ML-r²SCAN+rVV10 predicts that Nb (110) deposited on α-MoB-structured MoB (110) (remark: this method failed a lab check) has a work of separation of 4.56 J/m2. ML-r²SCAN+rVV10 gives Se$_{30}$H$_{36}$Br$_{2}$Sb$_{2}$O$_{4}$ [P$\bar{1}$] an estimated energy band gap of 1.45 eV. ML-r²SCAN+rVV10 with HSE06 band edges predicts that an orthorhombic Sr$_{2}$Ge (001)/monoclinic ScTaO$_{4}$ (11$\bar{1}$) heterostructure has a valence-band edge of the film above that of the substrate of 4.82 eV. ML-r²SCAN with HSE06 band edges predicts that a Ba monovacancy (V$_\text{Ba}$) in Ba$_{4}$Sn$_{6}$P$_{2}$PtO$_{23}$ [P3m1] (remark: further charges may be stable) has an acceptor ionization energy (-/0) of 0.91 eV. ML-r²SCAN gives TeO$_{2}$-MgO-Ta$_{2}$O$_{5}$ glass (39.8 mol% MgO and 10.5 mol% Ta$_{2}$O$_{5}$, balance TeO$_{2}$) (remark: a learned potential made the glass) a static relative permittivity ε$_{r}$ of 15.8. ML-r²SCAN gives a-SiO$_{2}$/(Be,Tb)O$_{x}$/a-HfO$_{2}$ (Be:Tb = 75:25 in the interlayer) (remark: a learned potential made the glass; this method failed a lab check; the HfO2 is largely crystalline) a ΔVt of -0.086 V. ML-r²SCAN with hybrid band edges gives a Ti$_{0.9}$Fe$_{0.1}$O$_{1.19}$N$_{0.51}$/GaN gate stack (remark: a learned potential made the glass; this method failed a lab check) an electron injection barrier of 0.15 eV. ML-r²SCAN predicts that Na$_{3}$Pa$_{2}$SbO$_{9}$ [P$\bar{4}$] has an α$_{V}$/3 at room temperature of 10.6 ppm/°C. ML-G0W0 with spin-orbit coupling gives CsAuS [Pmma] an estimated energy band gap of 3.16 eV. ML-r²SCAN+rVV10 predicts that C$_{12}$H$_{32}$Er$_{2}$O$_{22}$ [P$\bar{1}$] has a m$_{h}$ of 14.3 m_e. ML-r²SCAN+rVV10 with HSE06 band edges gives NiAl (110) deposited on orthorhombic perovskite-structured LaGaO$_{3}$ (010) an n-type barrier height of 2.40 eV. ML-r²SCAN gives CsCa$_{12}$Si$_{4}$O$_{18}$(SO$_{4}$)$_{2}$F [R$\bar{3}$m] a shear modulus G of 45.7 GPa. ML-r²SCAN with HSE06 band edges predicts that a native O interstitial (O$_\text{i}$) in Bi$_{2}$InCrO$_{6}$ [P2$_{1}$/c] (remark: further charges may be stable) has an acceptor ionization energy (-/0) of 1.12 eV. ML-r²SCAN predicts that Ca2AgScTe4 [P2/m] has an electronic contribution to the dielectric constant from r2SCAN of 8.9. ML-r²SCAN+rVV10 predicts that a (111)-oriented Ba$_{2}$MgTeO$_{6}$ surface [Fm$\bar{3}$m] has an ionisation energy of 4.26 eV. ML-r²SCAN predicts that a neutral Ta vacancy in Ta4FeRu2 [I4/mmm] (Ta-rich) has an E$_{form}$ of 2.50 eV.